Properties predicted by machine learning for real and hypothetical materials:

With ML-r²SCAN and HSE06, we obtain for Gd2Ce4O11 (C2/c) a high-frequency polarizability α_∞ of 33 Å³ per formula unit.
With ML-r²SCAN, we obtain for BaAg2O2 (I4/mmm) a high-frequency polarizability α_∞ of 12 Å³ per formula unit.